FePt3Ge4 [P21/m], neutral Fe vacancy, Fe-rich / ML-r2SCAN / formation energy E_f: 0.59 eV
platinum dialuminide [Fm-3m, no. 225], neutral vacant platinum site, in the platinum-rich limit / ML-r2SCAN / formation energy E_f: 3.80 eV